crystal	theory	remark	result
BaHf₀.₅Ti₀.₅O₃/NaSbO₃, (001) orientation, at the in-plane lattice constant of CaTiO₃	an ML model of a dielectric-dependent hybrid with spin–orbit coupling	this method failed a lab check	valence band offset Ev(BaHf₀.₅Ti₀.₅O₃) − Ev(NaSbO₃) 1.01 eV
Ca₀.₅Pb₀.₅Zr₀.₅Hf₀.₅O₃/K₀.₅Na₀.₅NbO₃, (001) orientation, at the in-plane lattice constant of Ba₀.₅Sr₀.₅ZrO₃	an ML model of a dielectric-dependent hybrid with spin–orbit coupling	this method failed a lab check	valence band offset Ev(Ca₀.₅Pb₀.₅Zr₀.₅Hf₀.₅O₃) − Ev(K₀.₅Na₀.₅NbO₃) 0.50 eV